Estimates, from a fitted model

For each compound: ML-estimated workfunction [electronvolts]; ML-estimated average volume per atom [Å³]
K0.34Na0.66B5.67: 3.21 10.12
Ba3CoO: 2.13 34.9
Co0.2Ru2.63N4: 5.10 10.15
P0.99Te0.01 (Cmce): 4.26 20.1
InC3NSeSCl5: 5.28 23.5
CsAs2Os2: 1.42 23.6
MoFe2As2: 4.63 14.14
K2WSe3: 3.42 30.0
CsRu2P2: 1.57 22.5
Co8Au: 4.53 11.89
HSnC2SN3: 4.98 16.30
WGe6: 4.71 17.36
FeCoB: 4.39 8.98
La0.75Sr0.25B6: 2.52 10.30
cubic Fe23C6 (Fm-3m): 4.15 10.12
La0.13Sr0.87B6: 2.88 10.58
LiTm12B3S2O29: 4.73 12.23
Cs2SeF6: 4.91 20.4
CuAsS2: 4.99 19.07
C0.97Ce0.96Sr0.04: 1.92 19.08
LuAu4: 4.62 18.17
TlBi0.14Sb0.86Te2: 4.76 32.8
Br3CsTe: 4.85 38.1
Te0.85S0.15: 4.98 32.0